crystal	space group	system	theory	ionization potential [eV]
RbLuGeSe3	P21/m	(10-1) surface, from the bulk band edges	ML-r2SCAN+rVV10	4.11
ZnGeAsP	I2₁2₁2₁, No. 24	(011)-oriented surface, from the bulk band edges	ML-HSE	4.85
TlAgMgHgSe₄	I4̄, No. 82	(100)-oriented surface, from the bulk band edges	ML-r2SCAN+rVV10	5.78
RaPd2O3	I41/amd	(001) surface, from the bulk band edges	ML-HSE	4.20
MnCrVO₄	Imma, No. 74	(110)-oriented surface, from the bulk band edges	ML-r2SCAN+U	4.26
CdO	Fm-3m	(100) surface, from the bulk band edges	ML-HSE	5.58
SrSnO2	C2/c	(110) surface, from the bulk band edges	ML-r2SCAN+rVV10	3.98
Fe₂O₃	P4̄2₁c, No. 114	(001)-oriented surface, from the bulk band edges	ML-r²SCAN	7.03
Ca₂ZnBiN	P2₁/m, No. 11	(100)-oriented surface, from the bulk band edges	ML-r2SCAN+rVV10	2.30
Ba₂La₂O₂Se₃	C2/m, No. 12	(201̄)-oriented surface, from the bulk band edges	ML-r2SCAN+rVV10	4.94
BaZn₂Si₉	C2/c, No. 15	(111)-oriented surface, from the bulk band edges	ML-HSE	4.09
SrCu2Te2	Pnma	(111) surface, from the bulk band edges	ML-HSE	4.32
MgNb₆O₁₆	Pm, No. 6	(110)-oriented surface, from the bulk band edges	ML-r²SCAN	7.12
Cs₃Bi₂V₃O₁₂	R3c, No. 161	(112̄0)-oriented surface, from the bulk band edges	ML-HSE	6.71
CsTiP2O7	P21/c	(100) surface, from the bulk band edges	ML-HSE	5.51
Zn5CuO6	C2/m	(131) surface, from the bulk band edges	ML-r²SCAN	4.78
K₄Si₅O₁₂	I4̄, No. 82	(121)-oriented surface, from the bulk band edges	ML-HSE	7.00
Pb₂GeBr₆	P2₁/c, No. 14	(111)-oriented surface, from the bulk band edges	ML-r2SCAN+rVV10	6.46
Se	P3₁21, No. 152	(101̄0)-oriented surface, from the bulk band edges	ML-HSE	5.45
ordered Sr₀.₅Ca₀.₅Se	R3̄m, No. 166	(213̄4)-oriented surface, from the bulk band edges	ML-HSE	5.04
FrCuO	Cmcm, No. 63	(130)-oriented surface, from the bulk band edges	ML-r²SCAN	2.52
SrTaF₇	P2₁/m, No. 11	(101̄)-oriented surface, from the bulk band edges	ML-r²SCAN	10.04
BaCa2O3	Immm	(011) surface, from the bulk band edges	ML-HSE	3.46
CdZn3Se4	I-42m	(112) surface, from the bulk band edges	ML-r²SCAN	5.97
Pb2CrO5	C2/m	(010) surface, from the bulk band edges	ML-HSE	7.15
C₅H₅O₄Cl	P1̄, No. 2	(010)-oriented surface, from the bulk band edges	ML-r²SCAN	6.27
CeCr4Mo3H4O16	I-42d	(100) surface, from the bulk band edges	ML-HSE	5.94
YAgTeSe	Cmm2, No. 35	(111)-oriented surface, from the bulk band edges	ML-HSE	5.28
Cd₂(BO₃)F	Pnma, No. 62	(100)-oriented surface, from the bulk band edges	ML-HSE	7.48
BeSiN₂	Pca2₁, No. 29	(001)-oriented surface, from the bulk band edges	ML-r²SCAN	7.32
Ga₅BiP₄	I4̄, No. 82	(112)-oriented surface, from the bulk band edges	ML-HSE	5.20
Sb₂As₄Se₉	P2₁3, No. 198	(100)-oriented surface, from the bulk band edges	ML-r²SCAN	5.63